Formula	Space group	Case	Functional	c-axis lattice thermal conductivity [W m-1 K-1]
SrCaHfPtO6	P21/c	at 300 K	ML-r²SCAN	4.4
AgAlGeTe4	I-4, #82	at 300 kelvin	ML-r²SCAN	2.55
tripotassium sodium diselenate	P-3m1, #164	at 300 kelvin	ML-r2SCAN+rVV10	0.78
Ca3InP3	Cmce, #64	at 300 kelvin	ML-r²SCAN	1.92
arsenic trisulfide	P-31c, #163	at 300 kelvin	ML-r²SCAN	0.92
AgGa3As2Te2	Cmcm, #63	at 300 kelvin	ML-r2SCAN+rVV10	1.47
MgGa2Te4	I-4, #82	at 300 kelvin	ML-r2SCAN+rVV10	4.7
MnNbO3	Pnma, #62	at 300 kelvin	ML-r²SCAN	4.0
Li2SrHfF8	I-4, #82	at 300 kelvin	ML-r²SCAN	3.17
BaLi4ScCoN4	P4/nmm	at 300 K	ML-r²SCAN	3.6
Rb2GeTeS2	C2/m, #12	at 300 kelvin	ML-r2SCAN+rVV10	0.58
Ba2Nb2O7	P2_1, #4	at 300 kelvin	ML-r²SCAN	1.13
PdGeTeS2	C2/m, #12	at 300 kelvin	ML-r2SCAN+rVV10	1.60
Ba4Mn3O10	Cmce, #64	at 300 kelvin	ML-r2SCAN+U	2.95
SiSn2Rh3F18	P-1, #2	at 300 kelvin	ML-r²SCAN	1.58
Cs2MnSe2	P6mm, #183	at 300 kelvin	ML-r2SCAN+rVV10	0.92